Crystal; Space group; System; Theory; Result
CsAu3Se2; P-3m1; at 300 K; ML-r2SCAN+rVV10; isotopically pure lattice thermal conductivity 0.46 W/(m K)
BiCl3; P-1; at 300 K; ML-r2SCAN+U+rVV10; isotopically pure lattice thermal conductivity 0.71 W/(m K)
magnesium scandium mercury selenide (MgSc4HgSe8); Pm, monoclinic; temperature: 300; ML-r2SCAN+rVV10; mean lattice thermal conductivity with one isotope of each element at 300 K by the Boltzmann equation in r2SCAN 1.48 W/(m K)
potassium rubidium rhenium hydride (KRbReH9); P-4, tetragonal; temp. 300 K; ML-r²SCAN; isotopically pure lattice thermal conductivity 1.49 W/(m K)
Na3Sr2Al2SnSb2As; P3m1, trigonal; temperature: 300; ML-r2SCAN+rVV10; mean lattice thermal conductivity with one isotope of each element at 300 K by the Boltzmann equation in r2SCAN 2.00 W/(m K)
sodium calcium bismuth oxide (NaCa3BiO6); R-3c, rhombohedral; temp. 300 K; ML-r²SCAN; isotopically pure lattice thermal conductivity 3.07 W/(m K)
Cs3Cr2O8H; C2/c, monoclinic; temperature: 300; ML-r²SCAN; mean lattice thermal conductivity with one isotope of each element at 300 K by the Boltzmann equation in r2SCAN 0.55 W/(m K)
magnesium indium telluride (Mg2In2Te5); C2, monoclinic; temp. 300 K; ML-r²SCAN; isotopically pure lattice thermal conductivity 2.69 W/(m K)
Li2BaSiS4; I-42m, tetragonal; temp. 300 K; ML-r²SCAN; isotopically pure lattice thermal conductivity 3.7 W/(m K)
BaGaVO4; P4122; at 300 K; ML-r2SCAN+U; isotopically pure lattice thermal conductivity 3.7 W/(m K)
Ge11RuSi12O48; C2, monoclinic; temp. 300 K; ML-r2SCAN+rVV10; isotopically pure lattice thermal conductivity 3.5 W/(m K)
Ca3Bi2B4O12; Cm, monoclinic; temp. 300 K; ML-r²SCAN; isotopically pure lattice thermal conductivity 1.48 W/(m K)
MgMnB24C4; Imm2, orthorhombic; -; ML-r²SCAN; mean lattice thermal conductivity with one isotope of each element at 300 K by the Boltzmann equation in r2SCAN 24.1 W/(m K)
CaSc4Te7; P-3m1; -; ML-r2SCAN+rVV10; mean lattice thermal conductivity with one isotope of each element at 300 K by the Boltzmann equation in r2SCAN 3.12 W/(m K)
CaIn2Se4; R-3m; -; ML-r2SCAN+rVV10; mean lattice thermal conductivity with one isotope of each element at 300 K by the Boltzmann equation in r2SCAN 5.8 W/(m K)
Cr2Ag2SO3; Pm, monoclinic; -; ML-r²SCAN; mean lattice thermal conductivity with one isotope of each element at 300 K by the Boltzmann equation in r2SCAN 6.3 W/(m K)